Approximate values: calculated results with some random noise added.

If you need the (−/0) acceptor level below the conduction band for B on Si's site next to a vacancy of Si in 4H-SiC (P63mc) (remark: B_Si–v_Si(0) can rearrange into a lower defect; B_Si–v_Si can rearrange into a lower defect), approximate hybrid DFT (HSE06) gives 2.2 eV.
At the approximate hybrid DFT (HSE06) level, the donor ionization energy (0/+) for hafnium replacing aluminum adjacent to hafnium replacing aluminum (Hf_{Al}–Hf_{Al}) in AlN (aluminum nitride) is about 1.21 eV.
With exchange and correlation described by approximate hybrid DFT (HSE06), the (4−/3−) transition level below the conduction band for titanium replacing hafnium adjacent to magnesium replacing hafnium (Ti_{Hf}–Mg_{Hf}) in HfO2 (hafnium oxide) (No. 29) (remark: Mg_Hf–Ti_Hf(-4) may not be converged) is 0.28 eV.
Approximate hybrid DFT (HSE06) | fluorine replacing oxygen adjacent to carbon replacing oxygen (F_{O}–C_{O}) in ferroelectric orthorhombic HfO2 | (+/2+) double donor level below the conduction band | 3.23 eV
The entry for magnesium replacing silicon adjacent to aluminum replacing silicon (Mg_{Si}–Al_{Si}) in β-Si3N4 (No. 176) records the approximate hybrid DFT (HSE06) (3−/2−) triple acceptor level below the conduction band as about 3.4 eV.
In the case of nitrogen replacing oxygen adjacent to nitrogen replacing oxygen (N_{O}–N_{O}) in bixbyite Sc2O3, the (2−/+) transition level below the conduction band from approximate hybrid DFT (HSE06) is 2.6 eV.
With exchange and correlation described by approximate hybrid DFT (HSE06), the (2−/−) double acceptor level below the conduction band for Lu on Hf's site next to interstitial Li in monoclinic HfO2 (P21/c) (remark: some electrons of Lu_Hf–Li_i(-1) may be the host's own; some electrons of Lu_Hf–Li_i(-2) may be the host's own) is about 0.25 eV.
For silicon replacing aluminum adjacent to nitrogen replacing oxygen (Si_{Al}–N_{O}) in alpha-Al2O3, we find the approximate hybrid DFT (HSE06) (2+/3+) triple donor level below the conduction band to be about 7.88 eV.
What does approximate hybrid DFT (HSE06) give for the (−/0) acceptor level below the conduction band of a carbon-on-silicon antisite defect adjacent to boron replacing silicon (C_{Si}–B_{Si}) in 4H-SiC (No. 186)? about 2.49 eV.
Here the (−/0) acceptor level below the conduction band for zinc replacing copper (Zn_{Cu}) in cuprite (Cu2O) is given by approximate hybrid DFT (HSE06) as 0.2 eV.
